Machine-learning estimates, not calculations

Formula  Functional  Work of separation [J/m^2]
FeRh(100) (Pm-3m) on a VB2(10-12) (P6/mmm) substrate  estimated r2SCAN+rVV10  5.28